Estimates for ideal, clean interfaces

compound & method & work per unit area to separate the interface into two free surfaces [J/m^2] \\
\hline
V₅Si₃ (101) deposited on Hf (10-10) & ML-estimated r2SCAN+rVV10 & 4.51 \\